Properties predicted by machine learning for known or invented materials:

Q: What does ML-r²SCAN give for Au₃Zn₂ in Fdd2?
A: The ZPVE is 18.4 meV per atom.

Task: estimate the ML-r2SCAN+rVV10 result for Sr₂ZnAsP in P2₁/m.
Answer: ZPVE 27.2 meV per atom

Task: estimate the ML-r²SCAN result for La₃NdO₄F₄ in P2₁.
Answer: ZPVE 46.8 meV per atom

Task: estimate the ML-r²SCAN result for CdTa2N4 in Fd-3m.
Answer: ZPVE 65.6 meV per atom